{"formula": "LuWO4", "sg": "C2/c", "xc": "ML-r2SCAN+U shifted to the HSE06 gap", "refractive index at long wavelengths": 2.23}
{"formula": "Bi2Sr2Ba2Se", "sg": "I4/mmm", "xc": "ML-r2SCAN+rVV10 shifted to the HSE06 gap", "refractive index at long wavelengths": 3.07}
{"formula": "Ca3Pt2O6F2", "sg": "C2/m", "xc": "ML-r2SCAN+rVV10 shifted to the HSE06 gap", "refractive index at long wavelengths": 2.11}
{"formula": "Cu3LuS3", "sg": "R-3", "xc": "ML-r2SCAN shifted to the HSE06 gap", "refractive index at long wavelengths": 2.82}
{"formula": "InBi2Na3Te6", "sg": "C2/m", "xc": "ML-r2SCAN shifted to the HSE06 gap", "refractive index at long wavelengths": 3.45}
{"formula": "RaLiN", "sg": "P63/mmc", "xc": "ML-r2SCAN+rVV10 shifted to the HSE06 gap", "refractive index at long wavelengths": 2.65}
{"formula": "Gd2GeI2", "sg": "R-3m", "xc": "ML-r2SCAN+rVV10 shifted to the HSE06 gap", "refractive index at long wavelengths": 3.46}
{"formula": "Zr2KN3", "sg": "Cmcm", "xc": "ML-r2SCAN shifted to the HSE06 gap", "refractive index at long wavelengths": 2.51}
{"formula": "lithium tetrafluoroaurate (LiAuF4)", "sg": "P-1", "xc": "ML-r2SCAN shifted to the HSE06 gap", "refractive index at long wavelengths": 1.65}
{"formula": "SmSc7S7I10", "sg": "P1", "xc": "ML-r2SCAN+rVV10 shifted to the HSE06 gap", "refractive index at long wavelengths": 2.30}
{"formula": "molybdenum trioxide (MoO3)", "sg": "Pc", "xc": "ML-r2SCAN shifted to the HSE06 gap", "refractive index at long wavelengths": 2.35}
{"formula": "Sr2MnS4", "sg": "C2/m", "xc": "ML-r2SCAN shifted to the HSE06 gap", "refractive index at long wavelengths": 2.98}